Approximate values from a learned model for materials that may not exist (not first-principles results)

At the ML-r2SCAN meta-GGA level, SrSn3Nb8O24 (P1) shows a m_e* of 3 m₀.

According to ML-r2SCAN meta-GGA, MgZn9Ir6Ru4 (I4/m) has a G of 83 GPa.

According to ML-r2SCAN meta-GGA, Ti4ZnInCu3Ni3 (P6/mmm, #191) has a ρ(300 K) of 71 micro-ohm cm.

At the ML-r2SCAN on a learned potential's paths level, Te migration by the vacancy mechanism in Ga4Ni10Te3O (Cm) (path: the easiest) shows a barrier height for migration of 1.6 eV.

At the ML-r2SCAN meta-GGA level, Hf5TiC6 (P-3m1, #164) shows an estimated energy band gap of 0.0 eV.

At the ML-r2SCAN with HSE06 band edges level, TiB2 on top of In2AsP(001) (remark: this method failed a lab check) shows an n-type Schottky barrier height of 0.0 eV.

At the ML-r2SCAN+rVV10 with HSE06 band edges level, Mo(110) on top of Sr-terminated orthorhombic perovskite-type SrHfO3(101) shows an n-type Schottky barrier height of 1.8 eV.

According to ML-r2SCAN+rVV10, Ba6PtP2 (C2/m, #12) has an estimated energy band gap of 0.0 eV.